ML estimates for real and hypothetical materials (not calculations):

ML-r²SCAN+rVV10 with HSE06 band edges run on R-3m RbHoSe2(10-14) on C2/c Ta2O5(100) (remark: 4f levels left out) finished: hole barrier from the film into the substrate = 3.41 eV
ML-r²SCAN+rVV10 with HSE06 band edges run on V2O5 (001)/rhombohedral LaAlO3 (01-12) heterojunction finished: hole barrier from the film into the substrate = -1.56 eV
ML-r²SCAN+rVV10 with HSE06 band edges run on I41/amd TiO2(112) on F-43m SiC(110) finished: hole barrier from the film into the substrate = -2.03 eV
ML-r²SCAN+rVV10 with HSE06 band edges run on CdCN2 (01-12)/GaSe (0001) [P6_3/mmc] heterojunction finished: hole barrier from the film into the substrate = 0.04 eV
ML-r²SCAN+rVV10 with HSE06 band edges run on La2O2Te (103)/Si (111) heterojunction finished: hole barrier from the film into the substrate = -0.88 eV
ML-r²SCAN+rVV10 with HSE06 band edges run on Ge4As2Te7 (0001)/hexagonal CdS (11-20) heterojunction finished: hole barrier from the film into the substrate = 1.69 eV
ML-r²SCAN+rVV10 with HSE06 band edges run on Fm-3m ScN(100) on I41/amd HfSiO4(110) finished: hole barrier from the film into the substrate = 4.26 eV
ML-r²SCAN+rVV10 with HSE06 band edges run on Fm-3m KH(100) on F-43m GaSb(111)B, fit 2 finished: hole barrier from the film into the substrate = -2.28 eV